# Learned estimates of DFT results for known or invented materials (not calculations)

crystal  space group  functional  B/G
Ca₆AuZn₂  P4₂/mnm  ML-r²SCAN  1.98
Y2ScHfAs4  P-4m2  ML-r²SCAN  1.48
Zn₂InOsO₆  P4̄  ML-r²SCAN  2.78
PmMg₆CdH₃O₁₀  P1̄  ML-r²SCAN  1.83
Sr₄AsSeO₉  P2/c  ML-r²SCAN  2.04
Hf₂Pd₂InBi  I4̄2d  ML-r²SCAN  2.27
ScYSb  I4/mmm  ML-r²SCAN+rVV10  1.76
Ga₄Sn₂BiSb  C2/m  ML-r²SCAN+rVV10  2.23
NbRuPd₂  P4/mmm  ML-r²SCAN  2.12
FeGa₂Te₄  I4̄2m  ML-r²SCAN  1.78
Au₂Pd₂GeSi  P4mm  ML-r²SCAN  5.64
Na₂Cu₂Sb₂S₅  C2/m  ML-r²SCAN+rVV10  1.96